According to ML-r²SCAN+rVV10, a-(TeO₂)₀.₇₂₆(Bi₂O₃)₀.₁₇₈(Ga₂O₃)₀.₀₉₆ (remark: a learned potential made the glass) has a modulus of elasticity of 44.8 GPa.
According to ML-r²SCAN, an isolated Ta impurity in Ru (P6₃/mmc) has an enthalpy of dissolution of the solute from its elemental form of -0.71 eV.